About these data: all values are estimated by a machine-learned model of the named method and are neither calculated nor measured. Some random noise has been added.

With exchange and correlation described by ML-predicted r2SCAN+rVV10, the work of separation (relaxed, with the impurity staying on whichever surface gives the lower energy) for the Ir(111)-on-ZnO(10-10) (wurtzite structure) interface carrying 8.0e14 N atoms per square centimetre (remark: this method failed a lab check: a work of adhesion's change between two substrates) is 0.7 J/m2.
For an extra Mn atom between lattice sites and vanadium on a host lattice site in adjacent positions in the germanium lattice (remark: all defects neutral), we find the ML-predicted HSE06 pair binding energy to be about 1.9 eV.
Evaluating the pair binding energy for the first-neighbour pair formed by Sb on the Si sublattice and C occupying one Si site in silicon (remark: all defects neutral) with ML-predicted HSE06 gives 0.58 eV.
The ML-predicted r2SCAN+rVV10 prediction for the impurity-modified work of separation of ThO2(111) (fluorite structure) coated with Bi(0001), with 10.7 atoms/nm² of Cl at the boundary (remark: this method failed a lab check: a work of adhesion's change between two substrates) is 0.3 J/m².
Question: For the Sn-on-Ge substitution located at the Ge(001)/FeGe boundary (remark: an idealized interface), what is the segregation energy (minimum dopant energy over interface sites minus its energy within the semiconductor) in ML-predicted r2SCAN? Answer: -0.3 eV.
For the pair binding energy (energy of the isolated neutral defects minus that of the neutral pair) of interstitial F and Se on the O sublattice on neighbouring sites in LaAlO3 (R-3c), ML-predicted HSE06 yields 0.8 eV.
[ML-predicted r2SCAN] The segregation energy (dopant energy at the best interface site minus that inside the semiconductor) for Na at an interstitial site sitting between the TiPt3 (relaxed from COD 1539263) film and the Ge(001) surface (remark: an idealized interface) is -0.5 eV.
For the complex binding energy (sum of the two neutral formation energies minus that of the neutral pair) for the nearest-neighbour pair of Ge occupying one Si site and one Te atom in place of a host Si atom in silicon, the ML-predicted HSE06 value is 0.7 eV.
At the ML-predicted HSE06 level, the interstitial trapping energy for the Ag interstitial attached to the ZnV cluster in silicon (remark: all defects neutral) is 3.9 eV.
The ML-predicted HSE06 result for the pairwise binding energy of interstitial W paired with one Sb atom in place of a host Y atom at nearest-neighbour distance in Y2O3 (remark: all defects neutral) is about 2.1 eV.
The ML-predicted r2SCAN+rVV10 result for the relaxed work of separation of the interface between TiN(001) and rock salt-type MgO(110) containing 9.4e14 atoms/cm² of O (remark: this method failed a lab check: a work of adhesion's change between two substrates) is 0.9 J/m².
As for the complex formed when interstitial Mo joins the dopant-decorated vacancy Se2V in silicon, the interstitial trapping energy (energy before capture minus energy after, neutral charge states throughout) with ML-predicted HSE06 comes out at 2.3 eV.
When the 1NN complex of As occupying one O site with As substituting for Ti in rutile TiO2 (remark: all defects neutral) is treated with ML-predicted HSE06, the defect-pair binding energy is 1.7 eV.
When an overlayer of Cr(110) on Ni2Si(100) (Co2Si structure) with 9.7e14 Cl atoms per square centimetre at the buried interface (remark: not checked against measurements) is treated with ML-predicted r2SCAN, the work of separation (relaxed separated slabs minus the joined interface, per unit area, with the impurity on its preferred side) is 0.5 J/m2.
For reference, the ML-predicted HSE06 pairing energy (isolated neutral defects minus neutral pair, positive if bound) for the first-neighbour pair formed by the Be-on-W substitution and As on the Se sublattice in monolayer WSe2 is 1.1 eV.
Result for the product of one Zn atom adsorbed on the sheet falling into a vacant Mo site in monolayer MoS2, ML-predicted HSE06 level, association energy (energy released on pairing, with all species neutral): 4.14 eV.
Density functional theory with ML-predicted r2SCAN+rVV10 puts the relaxed separation work (lower of the values for leaving the impurity on the film or on the substrate) for Ag(001) on Si-ended A15-type V3Si(111) with an amount of Ti equivalent to 1/4 ML trapped beneath the film (remark: this method has passed no lab check, and failed one on pairs that react) at 2.6 J/m².
